| compound | symmetry | theory | plasma energy ħω_p [eV] |
|---|---|---|---|
| Al2 Cu2 Nb1 Sc1 | I-42d, #122 | ML-r²SCAN | 1.54 |
| Ag5 In4 Zn2 | Pbam, #55 | ML-r²SCAN | 6.00 |